Surrogate-model predictions

Zn2SnO4(010) [Imma] [spinel (110)]/CuAlO2(01-12) [R-3m] junction
functional: ML-estimated r2SCAN+rVV10
separation work: 1.4 J m-2

P-3m1 MgBe2N2(10-11) on Cmc21 BaZnF4(010)
functional: ML-estimated r2SCAN+rVV10
separation work: 0.8 J m-2

I23 Bi12GeO20(110) on Pnma YAlO3(100)
functional: ML-estimated r2SCAN+rVV10
separation work: 1.4 J m-2

Sc(0001)/CaMoO4(112) (scheelite structure) interface
functional: ML-estimated r2SCAN+rVV10
remark: this method failed a lab check: a work of adhesion's change between two substrates
ideal work of separation (W_sep): 2.9 J m-2

Ni3S2(01-12) [R32]/LiRhO2(10-14) [R-3m] junction
functional: ML-estimated r2SCAN+rVV10
remark: this method failed a lab check: work of separation
separation work: 1.7 J m-2

Pd3Sn(111) [Pm-3m]/Pd3Te2(021) [Cmcm] junction
functional: ML-estimated r2SCAN+rVV10
separation work: 2.1 J m-2

Tl2PtCl6(111) [Fm-3m]/YPO4(100) [I41/amd] junction
functional: ML-estimated r2SCAN+rVV10
separation work: 0.6 J m-2

P4/mmm MnAl(001) on P6222 NbGe2(0001)
functional: ML-estimated r2SCAN+rVV10
separation work: 3.7 J m-2